# Approximate values from a learned model for real and hypothetical materials

crystal & space group & case & method & enthalpy of dissolution of the solute from its elemental form [eV] \\
\hline
β-titanium & - & Zr in dilute solid solution & ML-DFT-r2SCAN & 0.40 \\
α-tungsten & - & Mn in dilute solid solution & ML-DFT-r2SCAN & 0.63 \\
Mg & P63/mmc & dilute Si solute & ML-DFT-r2SCAN & 0.08 \\
Bi & R-3m & dilute Zr solute & ML-r2SCAN+rVV10 & 0.82 \\
hexagonal carbon & P6_3/mmc & dilute substitutional fluorine (F_C) & ML-r2SCAN+rVV10 & 4.60 \\
hexagonal silver & P6_3/mmc & Au in dilute solid solution & ML-DFT-r2SCAN & -0.05 \\
cubic platinum & Fm-3m & Zn in dilute solid solution & ML-DFT-r2SCAN & -1.56 \\
cubic gold & Fm-3m & Se in dilute solid solution & ML-DFT-r2SCAN & 1.04 \\
α-chromium & - & Ag in dilute solid solution & ML-DFT-r2SCAN & 1.91 \\
fcc rhodium & - & Y in dilute solid solution & ML-DFT-r2SCAN & -1.12 \\
V & Pm-3n & dilute Al solute & ML-DFT-r2SCAN & -0.69 \\